# A fitted model's guesses for possibly hypothetical materials

Calculations on trigonal Pb₄Mg₆Li₂K₉Fr₃F₃₆ in P3̄m1, trigonal with ML-DFT (r2SCAN) yield a hole eff. mass of 8.3 m_e.
Calculations on rhombohedral Al₂Ta₂TiC₂ in R3̄m, rhombohedral with ML-DFT (r2SCAN) yield an enthalpy of formation of -0.62 eV atom⁻¹.
Calculations on the interchange of one Ru atom and one Si atom in orthorhombic ruthenium monosilicide (RuSi) in Pnma, orthorhombic (charge: 0) with ML-DFT (r2SCAN) yield a total energy change on exchanging the positions of two nearby atoms of 2.89 eV.
With ML-DFT (r2SCAN), we obtain for triclinic RuNi₁₂Zn₆Y₄Ca₃ in P1, triclinic an enthalpy of formation of -0.31 eV atom⁻¹.